Estimated by a model fitted to DFT

Calculations on the Be<sub>Al</sub>–Zn<sub>Al</sub> center in corundum (alumina) with surrogate HSE06 hybrid DFT (remark: shallow levels aren't counted) yield an ε(0/-1) − E<sub>v</sub> of 1.31 eV.

With estimated HSE06 hybrid DFT, we obtain for the Mn<sub>Hf</sub>–Ti<sub>Hf</sub> center in polar orthorhombic hafnium oxide (space group Pca2<sub>1</sub>) (remark: shallow levels aren't counted) an ε(+2/+1) − E<sub>v</sub> of 0.68 eV.